Neural-network predictions for possibly hypothetical materials

ML-r²SCAN with HSE06 band edges run on EuGa2As2O7 (R32), Ga on As's site (remark: further charges may be stable) finished: transition level ε(+/0) measured from the VBM = 0.7 eV
ML-r²SCAN with HSE06 band edges run on CaGa2Se4 (Fddd), F_Se (remark: further charges may be stable) finished: transition level ε(+/0) measured from the VBM = 1.9 eV
ML-DD-RSH-CAM run on CsBa6Na2Y4AsO16 (P-1), O vacancy (remark: further charges may be stable) finished: transition level ε(+/0) measured from the VBM = 4.1 eV
ML-HSE06 run on AgZn2GaSe4 (I-42m), Si_Ga (remark: further charges may be stable) finished: transition level ε(+/0) measured from the VBM = 1.8 eV
ML-DD-RSH-CAM run on Ag3NbSb4 (P-43m), Nb on Ag's site (remark: further charges may be stable) finished: transition level ε(+/0) measured from the VBM = 0.5 eV
ML-r²SCAN with HSE06 band edges run on PbGeO4 (I4_1/a), C_O (remark: further charges may be stable) finished: transition level ε(+/0) measured from the VBM = 1.8 eV
ML-HSE06 run on Y3CuO6 (P-1), vanadium on the Cu site (remark: further charges may be stable) finished: transition level ε(+/0) measured from the VBM = 1.5 eV
ML-HSE06 run on Al4C2SeS (I-4), B_C (remark: further charges may be stable) finished: transition level ε(+/0) measured from the VBM = 0.6 eV